Approximate values from a learned model for possibly hypothetical materials (not first-principles results).

compound & space group & system & theory & remark & result \\
\hline
orthorhombic Sc$_2$Ni$_3$B$_6$ & Cmmm & (021) face & ML-r2SCAN & - & surface energy 2.45 J/m2 \\
amorphous SiO$_2$/HfO$_2$ stack with an oxide layer whose cations are 75% lanthanum and 25% beryllium & - & - & ML-r2SCAN & a learned potential made the glass; this method failed a lab check; the HfO2 is largely crystalline & threshold shift -0.515 V \\
hexagonal scandium nitride & P6$_3$mc & (11$\bar{2}$0) face & ML-r2SCAN & - & ionization potential 3.89 eV \\
CdS0.375Se0.625/In0.0625Al0.9375As on Ge(110) & - & - & ML-HSE06 + spin-orbit coupling & this method failed a lab check & electron barrier from the first layer into the second 0.85 eV \\
monoclinic Pb$_2$HgO$_2$IBr & Cm & - & ML-r2SCAN & - & shear modulus 12.7 GPa \\
melt-quenched amorphous strontium-arsenic-phosphorus-tellurium (32 at.% Sr, 20 at.% As, 8 at.% P and 40 at.% Te) & - & - & ML-r2SCAN+rVV10 & a learned potential made the glass & formation energy -0.79 eV/atom \\
orthorhombic K$_5$AgO$_2$Cl$_2$ & Cmmm & silver diffusion via vacancies, ion charge: 2, path: the easiest & ML-r2SCAN on a learned potential's paths & - & migration barrier 1.11 eV \\
trigonal Be$_2$Al$_3$Ga$_2$Te$_5$As$_3$ & P$\bar{3}$m1 & - & ML-HSE06 & - & predicted band gap 1.38 eV \\
SrTi$_{0.25}$Ge$_{0.75}$O$_3$/Ba$_{0.5}$Sr$_{0.5}$TiO$_3$ interface (substrate: SrTiO$_3$(001)) & - & - & an ML model of a dielectric-dependent hybrid + spin-orbit coupling & this method failed a lab check & electron barrier from the first layer into the second -0.65 eV \\
SnZr3O8 & P-1 & Sn and Zr on each other's sites, charge: 0 & ML-r2SCAN & - & energy to exchange two nearby atoms 0.02 eV \\
monolayer SnS on Cu(111) & - & - & ML-r2SCAN+rVV10 & - & unrelaxed work of separation 1.05 J/m² \\
rhombohedral SrMgPdGa & R3m & - & ML-r2SCAN & - & plasma frequency 5.01 eV \\